Predictions of a model fitted to DFT for known or invented materials (not calculations).

| crystal | symmetry | functional | dip reflectance [%] |
|---|---|---|---|
| trigonal Sc2AgHfC (scandium silver hafnium carbide) | No. 156 | ML-r2SCAN meta-GGA | 38.4 |
| triclinic Co24H24I6Sb | No. 2 | ML-r2SCAN+rVV10 | 34.2 |
| rhombohedral Mg4Pt2In intermetallic | No. 166 | ML-r2SCAN meta-GGA | 56.3 |
| rhombohedral W3TiPt4 intermetallic | No. 148 | ML-r2SCAN meta-GGA | 54.4 |
| trigonal Ca2HoZn2 intermetallic | No. 164 | ML-r2SCAN meta-GGA | 45.5 |
| orthorhombic LaTiPd4Al2 intermetallic | No. 65 | ML-r2SCAN meta-GGA | 42.6 |
| tetragonal Sr3Mg4Y2 intermetallic | No. 139 | ML-r2SCAN meta-GGA | 51.7 |
| BaSc2Al | R-3m | ML-r2SCAN meta-GGA | 46.2 |
| tetragonal SrScLa2Ir intermetallic | No. 123 | ML-r2SCAN meta-GGA | 45.3 |
| V4MnMo3 | P6mm | ML-r2SCAN meta-GGA | 55.6 |
| BaNiGa | Pnma | ML-r2SCAN meta-GGA | 41.2 |
| trigonal Sc2Cu3AuSi2 (scandium copper gold silicide) | No. 156 | ML-r2SCAN meta-GGA | 45.4 |
| orthorhombic Y2Ga3Si (yttrium gallium silicide) | No. 69 | ML-r2SCAN meta-GGA | 43.3 |
| cubic Cu2MnN (copper manganese nitride) | No. 225 | ML-r2SCAN meta-GGA | 37.5 |
| orthorhombic La2Pt4In5 intermetallic | No. 69 | ML-r2SCAN meta-GGA | 43.7 |
| Au2Ga | Pnma | ML-r2SCAN meta-GGA | 66.7 |